According to ML-r²SCAN, amorphous Si38Al37Y25 oxide (remark: a learned potential made the glass) has an energy of formation (E_form) of -3.23 eV/atom.

At the ML-r²SCAN level, HfSnSe4 (space group P2/c) shows a high-frequency dielectric constant of 10.1.

According to ML-r²SCAN, Na6Ge2BiRhO10 (space group P-1) has a hole effective mass m_h* of 8.3 m₀.

According to ML-r2SCAN+rVV10 with HSE06 band edges, the W(111) (Pm-3n)/KTaO3(110) (Pm-3m) contact (remark: this method failed a lab check) has an n-type barrier height of -0.13 eV.